rhombohedral thallium tin fluoride (TlSnF3) (R3c) | ML-DFT-r2SCAN | distance to the next valence band: 0.35 eV